formula  space group  case  method  remark  result
NaDyO2  R-3m, #166  O interstitial  ML-HSE06  further charges may be stable; 4f levels left out  trap level Et − Ev (0/+1) 0.7 eV
Rb2LaCdGaTe5  Cmcm, #63  -  ML-r2SCAN+rVV10  -  estimated band gap Eg 1.2 eV
TbPt2Ge  Pnma  (100) surface  ML-r²SCAN  -  work function 2.9 eV
(131) GeTe2 surface  Fdd2, #43  -  ML-r²SCAN  -  ionization potential (IP) 5.2 eV